Calculated results with some random noise added

According to approximate r2SCAN, vacancy-assisted Re on Ta sites (with V_Ta) in Ta (Im-3m) (bcc) has an activation energy for migration (in all three dimensions) of 2.36 eV.
According to approximate HSE06, migration of interstitial Zn in Al2O3 (C2/m) (θ-phase, charge +2) has a rate-limiting migration barrier (along [0 1 0]) of 1.12 eV.
According to approximate r2SCAN, interstitial Sn atoms in charge state +2 in ZnS (F-43m) (zinc-blende) (remark: In r2SCAN a form with the displaced host atom further from the guest, or the host further rearranged, lies up to 0.2 eV below the lowest compact form) has a hopping barrier for long-range diffusion (in all three dimensions) of 0.64 eV.
According to approximate r2SCAN, diffusing Hf interstitials, q = +2 in InP (F-43m) (zinc-blende) has a migration barrier (in all three dimensions) of 1.53 eV.
According to approximate HSE06, Ar_int in charge state 0 in zinc-blende ZnSe has an energy barrier for diffusion (excluding formation) (in all three dimensions) of 0.67 eV.
At the approximate HSE06 level, interstitial O atoms carrying total charge 0 in GaN (wurtzite) shows an energy barrier for diffusion (excluding formation) (within the (0 0 1) plane) of 2.38 eV.
According to approximate r2SCAN, interstitial Ga diffusion in Y2O3 (Ia-3) (bixbyite, charge +1) has a migration energy (in all three dimensions) of 0.54 eV.
According to approximate HSE06, interstitial Sb atoms in charge state -1 in AlAs (F-43m) (zinc-blende) (remark: In r2SCAN a form with the displaced host atom further from the guest, or the host further rearranged, lies up to 0.6 eV below the lowest compact form) has an activation energy for migration (in all three dimensions) of 0.86 eV.
According to approximate r2SCAN, the +1 state of mobile interstitial Sb in C (Fd-3m) (diamond-cubic, unpaired electrons: 2) (remark: The final single points moved r2SCAN's barrier by +0.16 eV, so it depends on the k-points, or on which electronic state a run finds; If the spin changes on the way, to 0 unpaired electrons, the barrier in r2SCAN could be as low as 5.20 eV; If the spin changes on the way, to 0 unpaired electrons, the barrier in HSE06 could be as low as 5.27 eV) has a migration barrier (in all three dimensions) of 6.49 eV.
According to approximate r2SCAN, cobalt migration by the interstitial mechanism in Ga2O3 (C2/m) (β-phase, charge +1, unpaired electrons: 2) has a migration barrier (along [0 1 0]) of 0.09 eV.
At the approximate HSE06 level, interstitial copper diffusion in BeO (P63mc) (wurtzite, charge 0, unpaired electrons: 1) shows an activation energy for migration (within the (0 0 1) plane) of 0.94 eV.
According to approximate r2SCAN, O-site F with an adjacent O vacancy with charge +3 in SnO2 (rutile) (remark: The guest and the vacancy have formal charges of one sign, so they may repel, and be kept together only by the definition) has a hopping barrier for long-range diffusion (in all three dimensions) of 1.38 eV.
At the approximate r2SCAN level, As_Si bound to a nearest-neighbour Si vacancy in the +1 charge state in SiC (P63mc) (4H) (remark: The program warned of excitonic_instability at the lowest form or on the highest hop, so an electronic state may not be the lowest; At the highest saddle the closed shell isn't the lowest electronic state; If the spin changes on the way, to 2 unpaired electrons, the barrier in r2SCAN could be as low as 5.51 eV) shows a rate-limiting migration barrier (at least along [1 2 0]) of 6.75 eV.
According to approximate HSE06, P(i)^+1 in BAs (zinc-blende) has a migration energy (in all three dimensions) of 1.68 eV.
According to approximate r2SCAN, S on interstitial sites, q = -2 in bulk hexagonal BN has a diffusion barrier (within the (0 0 1) plane) of 0.86 eV.
At the approximate HSE06 hybrid DFT level, vanadium interstitial migration in tetragonal stannous oxide (P4/nmm, no. 129) (tetragonal, q = +2, unpaired electrons: 3) shows a migration energy for two-dimensional diffusion in the (0 0 1) plane of 1.81 eV.
At the approximate r2SCAN level, Mg_i with charge +2 in zinc-blende GaSb shows a hopping barrier for long-range diffusion (in all three dimensions) of 0.09 eV.
According to approximate r2SCAN, diffusing Ti interstitials with charge +2 in ZnTe (F-43m) (zinc-blende, unpaired electrons: 2) has an energy barrier for diffusion (excluding formation) (in all three dimensions) of 1.22 eV.
According to approximate r2SCAN, vacancy-assisted Mo on Ta sites (with V_Ta) in TaC (rock-salt) (remark: The lowest form has the vacancy as far from the guest as the definition allows, so they may repel, and be kept together only by the definition) has a migration energy (in all three dimensions) of 4.28 eV.
At the approximate HSE06 level, C on interstitial sites with charge 0 in MoS2 (P63/mmc) (bulk 2H) shows a migration enthalpy (within the (0 0 1) plane) of 2.37 eV.
According to approximate HSE06, Ti_int^+4 in HfO2 (Pca21) (polar orthorhombic) has a kinetic barrier to long-range diffusion (along [0 0 1]) of 2.92 eV.
At the approximate r2SCAN level, the +1 state of mobile interstitial H in hafnon, HfSiO4 shows a rate-limiting migration barrier (along [0 0 1]) of 0.35 eV.
According to approximate HSE06, the -2 state of vacancy-assisted Sn on Sc sites (with V_Sc) in Sc2O3 (bixbyite) has an activation energy for migration (in all three dimensions) of 2.66 eV.
According to approximate HSE06, Zn(i)^+2 in tetragonal SrTiO3 has a rate-limiting migration barrier (in all three dimensions) of 1.05 eV.
At the approximate r2SCAN level, diffusing Br interstitials with charge +1 in AlN (P63mc) (wurtzite) (remark: In r2SCAN another form that isn't compact lies up to 0.2 eV below the one that the barrier counts from) shows a migration barrier (in all three dimensions) of 1.71 eV.
At the approximate HSE06 level, the +2 state of interstitial Mg in Si3N4 (P63/m) (β-phase) shows a rate-limiting migration barrier (along [0 0 1]) of 0.26 eV.
According to approximate r2SCAN, Na in interstitial configuration with charge +1 in ZrO2 (P42/nmc) (tetragonal) (remark: With this defect the whole of the smaller supercell can distort from the tetragonal structure, and fall in r2SCAN by 0.2 eV; The lowest form's or the saddle's largest moves, in the smaller cell and then in HSE06, add up to over 0.8 Å, so HSE06's value is less sure) has a long-range migration barrier (in all three dimensions) of 2.64 eV.
According to approximate r2SCAN, migration of interstitial W in ZrSiO4 (I41/amd) (zircon-type, charge +6) has a migration enthalpy (along [0 0 1]) of 1.63 eV.
At the approximate HSE06 level, interstitial F atoms, q = -1 in germanium shows a rate-limiting migration barrier (in all three dimensions) of 0.8 eV.
According to approximate r2SCAN, As hopping via vacancies in ZrN (Fm-3m) (rock-salt, on N's site, paired with a vacancy of N) has a migration barrier (in all three dimensions) of 3.41 eV.
According to approximate HSE06, vanadium migration by the interstitial mechanism in SiGe (F-43m) (ordered zinc-blende, charge 0, unpaired electrons: 1) (remark: If the spin changes on the way, to 5 unpaired electrons, the barrier in r2SCAN could be as low as 0.89 eV; If the spin changes on the way, to 5 unpaired electrons, the barrier in HSE06 could be as low as 0.68 eV; If the spin changes on the way, to 3 unpaired electrons, the barrier in r2SCAN could be as low as 1.07 eV; If the spin changes on the way, to 3 unpaired electrons, the barrier in HSE06 could be as low as 0.86 eV) has an energy barrier for three-dimensional migration of 1.26 eV.
According to approximate HSE06, He in interstitial configuration in the 0 charge state in InGaAs2 (ordered zinc-blende) has a migration barrier (within the (0 0 1) plane) of 0.51 eV.